Estimated by a model fitted to DFT

ML-r2SCAN+rVV10 run on β-DyH2(110) grown on α-Co2Si(100) finished: work of separation W_sep = 3 J m⁻²
ML-r2SCAN+rVV10 run on hexagonal YB2(10-11) grown on hexagonal close-packed Os(0001) finished: work of separation W_sep = 4 J m⁻²
ML-r2SCAN+rVV10 run on cubic Sc3InN(110) grown on tetragonal Mo5Si3(100) finished: work of separation W_sep = 3 J m⁻²
ML-r2SCAN+rVV10 run on orthorhombic BaPdS2(010) grown on orthorhombic InGaN2(010) [wurtzite (10-10)] finished: work of separation W_sep = 1.6 J m⁻²
ML-r2SCAN+rVV10 run on Ca(111) in contact with CaZrO3(001) (remark: this method failed a lab check: a work of adhesion's change between two substrates) finished: work of separation W_sep = 1.1 J m⁻²
ML-r2SCAN+rVV10 run on tetragonal TiAl(101) grown on cubic ScAl3(100) finished: work of separation W_sep = 3 J m⁻²
ML-r2SCAN+rVV10 run on trigonal TiTe2(0001) grown on orthorhombic Ta5B6(010) finished: work of separation W_sep = 1 J m⁻²
ML-r2SCAN+rVV10 run on tetragonal NbAs(001) grown on hexagonal MoP(0001) finished: work of separation W_sep = 5 J m⁻²